Estimated by a model fitted to DFT

According to ML-estimated r2SCAN+rVV10, a film of Ba2ZnN2(101) on CaMg2Sb2(0001) has a work of separation of 1.04 J m-2.

At the ML-estimated r2SCAN+rVV10 level, a film of TaTe4(100) on CdCl2(0001) (remark: this method failed a lab check: work of separation) shows a work of separation of 0.19 J m-2.